Estimated by a model fitted to DFT

ML-estimated r2SCAN+rVV10 predicts that cubic SrTl(100) deposited on orthorhombic LaYO3(100) (remark: this method failed a lab check: work of separation) has a work of separation of 0.91 J/m².

ML-estimated r2SCAN+rVV10 gives tetragonal K2UO4(001) deposited on orthorhombic RuSb2(010) a work of separation of 0.33 J/m².

ML-estimated r2SCAN+rVV10 predicts that orthorhombic V2B3(010) deposited on tetragonal Sr4P2O(001) (remark: this method failed a lab check: work of separation) has a work of separation of 1.39 J/m².

ML-estimated r2SCAN+rVV10 gives Tl(0001) on Ga2O3(0001) (corundum structure) (remark: this method failed a lab check: a work of adhesion's change between two substrates) a work of separation of 0.84 J/m².

ML-estimated r2SCAN+rVV10 predicts that tetragonal CuAu(101) deposited on cubic NdHg(110) has a work of separation of 2.3 J/m².

ML-estimated r2SCAN+rVV10 predicts that orthorhombic V3B4(001) deposited on cubic TiRe(100) has a work of separation of 8.85 J/m².

ML-estimated r2SCAN+rVV10 predicts that P6/mmm SrAg5(10-10) on P6/mmm ZrB2(0001) has a work of separation of 2.7 J/m².

ML-estimated r2SCAN+rVV10 predicts that rhombohedral RbHoO2(0001) deposited on hexagonal K3Sb(0001) has a work of separation of 0.58 J/m².

ML-estimated r2SCAN+rVV10 predicts that tetragonal Ta2B(101) deposited on orthorhombic RuP2(010) (remark: this method failed a lab check: work of separation) has a work of separation of 3.62 J/m².

ML-estimated r2SCAN+rVV10 predicts that CuPd(110) on N-ended Ta2N(0001) (ε-Fe2N structure) (remark: this method has passed no lab check, and failed one on pairs that react) has a work of separation of 2.23 J/m².

ML-estimated r2SCAN+rVV10 gives cubic Nb3Au(100) deposited on cubic K(100) a work of separation of 1.24 J/m².

ML-estimated r2SCAN+rVV10 gives Fd-3m LiGa(110) on P-6m2 MoP(10-11) a work of separation of 2.38 J/m².